ZnHg3Te4 (#215), (Zn_Hg + Hg_Zn) defect complex, charge: 0 by ML-r²SCAN+rVV10 => energy to exchange two nearby atoms 0.01 eV
PbPtPr (#216) by ML-DFT (r2SCAN) => plasma frequency 3.79 eV
BaGeO2(100) surface (#14) by ML-r²SCAN+U => ionization potential 4.74 eV
Ni(111) on CaF2(110) (fluorite structure) by ML-r²SCAN+rVV10 (remark: this method failed a lab check) => work of separation 0.60 J/m²
Li8Sb2Te (#71), antisite Li on the Sb sublattice by ML-hybrid DFT (HSE06) (remark: further charges may be stable) => transition level above valence band (+1/0) 0.86 eV
Pb2Mo2Ta2HfHo (#7) by ML-DFT (r2SCAN) => shear modulus 48.7 GPa
Pt2Pd6W (#12) by ML-DFT (r2SCAN) => shear modulus 82 GPa
tetragonal NbP (001) contact on orthorhombic Rb2P3 (001) by ML-r²SCAN+rVV10 with HSE06 band edges (remark: this method failed a lab check) => electron barrier 1.28 eV
interface of In0.3125Ga0.6875As with In0.6875Ga0.3125As0.0625P0.9375, pseudomorphic on GaAs(001) by ML-HSE06+SOC (remark: this method failed a lab check) => electron barrier from the first layer into the second 0.25 eV
NiZnLi2Na2O4 (#164) by ML-DFT (r2SCAN) => shear modulus 60 GPa
tin(IV) fluoride (SnF4) (#217), (211) face by ML-r²SCAN+D4 => surface energy 0.21 J/m²
amorphous S91As9 by an ML model of a learned potential => density 2.18 g/cm³
orthorhombic Sr3P4 (100)/cubic MgTe2 (110) heterojunction by ML-r²SCAN+rVV10 with HSE06 band edges => valence offset (film less substrate) 0.35 eV
amorphous SiO2/HfO2 with a dipole layer of Te oxide (10.9×10¹⁴ cations/cm²) by ML-DFT (r2SCAN) (remark: a learned potential made the glass; this method failed a lab check; the HfO2 is largely crystalline) => threshold shift -0.913 V
VPt2 in contact with ZnO (10-10) by ML-r²SCAN with HSE06 band edges (remark: this method failed a lab check) => electron barrier -0.11 eV
VBi2CsO6 (#9), Bi interstitial by ML-r²SCAN+rVV10 with HSE06 band edges (remark: further charges may be stable) => transition level above valence band (+1/0) 2.91 eV
amorphous La59Si33Al8 oxide by ML-DFT (r2SCAN) (remark: a learned potential made the glass) => estimated gap with tail states 4.39 eV
In(101) on Ca-ended CaTiO3(010) (orthorhombic perovskite structure) by ML-r²SCAN+rVV10 (remark: this method failed a lab check) => work of separation 0.67 J/m²
CaSbF5 (#6) by ML-r²SCAN+U and HSE06 => electronic permittivity 2.39
Na (110) on a ZrO2 (001) (baddeleyite type) substrate by ML-r²SCAN+rVV10 (remark: this method failed a lab check) => work of separation 0.85 J/m²
monolayer HfSe2 on RuO2(110) by ML-r²SCAN+rVV10 => unrelaxed work of separation 0.32 J/m²
amorphous Mo73B27 by ML-DFT (r2SCAN) (remark: a learned potential made the glass; the modulus is about 15% above a fully relaxed glass's) => Young's modulus 230 GPa
interface of CdSe0.375Te0.625 with MgTe, pseudomorphic on CdTe(110) by ML-HSE06+SOC (remark: this method failed a lab check) => hole barrier from the first layer into the second 0.51 eV
IrYZnS4 (#74) by ML-DFT (r2SCAN) => electronic permittivity by r2SCAN 7.99